# Output of a DFT surrogate for materials that may not exist (not calculations)

According to ML-hybrid DFT (HSE06), La2AgInS5 (lanthanum silver indium sulfide) (space group Cmc21) has an estimated minimum vertical gap between the valence and conduction bands of 2.1 eV. At the ML-hybrid DFT (HSE06) level, TlAlI6 (thallium aluminum iodide) (space group P-1) shows an estimated minimum vertical gap between the valence and conduction bands of 1.8 eV. At the ML-r2SCAN+rVV10 level, Si16H12Br2HgN4O2 (space group P-1) shows an estimated minimum vertical gap between the valence and conduction bands of 2.1 eV. According to ML-DFT (r2SCAN), K3RbTi4F20 (potassium rubidium titanium fluoride) (space group C2/c) has an estimated minimum vertical gap between the valence and conduction bands of 4.9 eV.